Estimated by a model fitted to DFT

At the ML-HSE06 level, an extra Mn atom between lattice sites in the first coordination shell of the Cr_i defect in cubic BN (remark: shallow levels aren't counted) shows a +4/+3 level relative to the VBM of 0.97 eV. According to surrogate HSE06, Be on In's site next to Ca on In's site in zinc-blende InP (remark: shallow levels aren't counted) has a position of the 0/-2 level above the VBM of 0.24 eV. According to surrogate HSE06, Mn on Ga's site next to S on N's site in alpha-GaN (remark: shallow levels aren't counted) has a transition level above valence band (+2/+1) of 0.26 eV. At the surrogate HSE06 level, a nearest-neighbor pair of a Sc_Hf substitution and N substituting for O in ferroelectric orthorhombic HfO2 (remark: shallow levels aren't counted) shows a +4/+3 thermodynamic level (from VBM) of 1.22 eV.